{"compound": "O7 Te3 Tl2", "space_group": "#2", "method": "ML-r2SCANh", "remark": "without LO-TO splitting", "highest zone-center phonon frequency [cm-1]": 774}
{"compound": "Ag2 F4 Ni1", "space_group": "#55", "method": "ML-r2SCAN+U", "remark": "without LO-TO splitting", "highest zone-center phonon frequency [cm-1]": 438}
{"compound": "C7 Co1 Ge1 La7 Ni9", "space_group": "#131", "method": "ML-r2SCAN", "remark": "without LO-TO splitting", "highest zone-center phonon frequency [cm-1]": 960}
{"compound": "Cu1 Hf2 O8 Te1", "space_group": "#65", "method": "ML-r2SCAN", "remark": "without LO-TO splitting", "highest zone-center phonon frequency [cm-1]": 787}